Estimates, from a fitted model

For each compound: ML-estimated point of fusion [K]; ML-estimated bulk modulus K [gigapascals]; ML-estimated Young's modulus [GPa]; ML-estimated atomic volume [Å³]
Al5Ge2 (I4/mmm), 770 75 86 17.8
VCd2BO6, 1307 100 98 12.0
PZr5Sn, 1978 120 164 21
Ru2Ba, 1328 90 64 21
CoBr, 899 23 31.4 22
SmF2, 1641 79 89 15.4
F2, 78.0 4.0 8.9 15.2
Pt3Ti4Li3, 1405 110 106 15.2
Y2Sr, 1197 26 33.7 40
CoI3, 564 14 21.3 34
K2SBr6, 768 16 19.8 31
CaSb, 1491 42 58 31
Fe3Ga5O12, 1761 200 222 10.4
YbK3I6, 878 12 16.1 45
Cs3Sb2I1.64Br7.36, 905 13 18.2 40
RuCdLi2S4, 1126 49 48.8 19.8
CrI2O6, 965 41 66 14.5
Hf5Si3, 2824 150 238 18.2
RbP3 (I4/mcm, no. 140), 783 13 19.9 29
V2CaSe3O3, 1181 41 50 18.6
MgFeC (P6_3/mmc, no. 194), 1489 130 164 11.3
Nd2SiCu2O7 (P-42_1m, no. 113), 1801 130 160 12.3
K2Se2, 876 18 22.5 35
TeCo, 1293 80 113 17.9